# ML estimates for materials that may not exist (not first-principles results)

* CoAsS(010)/KYS₂(10-14) junction: ML-r2SCAN+rVV10 with HSE06 band edges valence-band offset (CoAsS minus KYS₂) 0.3 eV
* AlF₃(01-12)/BeO₂H₂(001) junction: ML-r2SCAN+rVV10 with HSE06 band edges valence-band offset (AlF₃ minus BeO₂H₂) -2.4 eV
* Xe(111)/WSe₂(0001) junction: ML-r2SCAN+rVV10 with HSE06 band edges valence-band offset (Xe minus WSe₂) -3.0 eV
* NaAlF₄(010)/cubic CdS(110) junction: ML-r2SCAN+rVV10 with HSE06 band edges valence-band offset (NaAlF₄ minus CdS) -3.6 eV
* cubic CdSe(110)/Se(10-10) junction: ML-r2SCAN+rVV10 with HSE06 band edges valence-band offset (CdSe minus Se) -0.4 eV
* F-43m TmNiSb(110) on F-43m CdSe(110): ML-r2SCAN+rVV10 with HSE06 band edges (remark: 4f levels left out) valence-band offset (TmNiSb minus CdSe) 1.7 eV
* C2/m Y2Si2O7(110) on C2/m MgMoO4(110): ML-r2SCAN+rVV10 with HSE06 band edges valence-band offset (Y₂Si₂O₇ minus MgMoO₄) 0.2 eV
* AlTaO₄(010)/MgSiAs₂(001) junction: ML-r2SCAN+rVV10 with HSE06 band edges valence-band offset (AlTaO₄ minus MgSiAs₂) -3.4 eV
* MgAl₂C₂(10-11)/ThSe₂(001) junction: ML-r2SCAN+rVV10 with HSE06 band edges valence-band offset (MgAl₂C₂ minus ThSe₂) 0.4 eV
* AlN(10-10)/TlErS₂(0001) junction: ML-r2SCAN+rVV10 with HSE06 band edges (remark: 4f levels left out) valence-band offset (AlN minus TlErS₂) -2.5 eV
* R3m InSe(0001) on Pnma Sb2S3(100): ML-r2SCAN+rVV10 with HSE06 band edges valence-band offset (InSe minus Sb₂S₃) 0.0 eV
* AlGaN₂(100) [wurtzite (11-20)]/monoclinic HfO₂(10-1) junction: ML-r2SCAN+rVV10 with HSE06 band edges valence-band offset (AlGaN₂ minus HfO₂) 1.1 eV
* AlTaO₄(001)/Tl₂PtCl₆(111) junction: ML-r2SCAN+rVV10 with HSE06 band edges valence-band offset (AlTaO₄ minus Tl₂PtCl₆) -1.2 eV
* Fe₃Al₂Si₃(001)/Na₂Se(111) junction: ML-r2SCAN+rVV10 with HSE06 band edges valence-band offset (Fe₃Al₂Si₃ minus Na₂Se) 2.3 eV
* SrHfO₃(010)/SrO(100) junction: ML-r2SCAN+rVV10 with HSE06 band edges valence-band offset (SrHfO₃ minus SrO) -0.1 eV
* ZnSb₂O₆(101)/BaGeF₆(10-10) junction: ML-r2SCAN+rVV10 with HSE06 band edges valence-band offset (ZnSb₂O₆ minus BaGeF₆) 2.7 eV